These calculated values have been blurred a little, so none is exact

{"compound": "monoclinic HfO2", "space_group": "P21/c", "system": "Nb substituting for Hf with S at a site normally held by O as its nearest neighbour", "method": "approximate HSE06", "remark": "a level of Nb_Hf–S_O may be missing", "+3/+1 level, VBM-referenced [eV]": 1.42}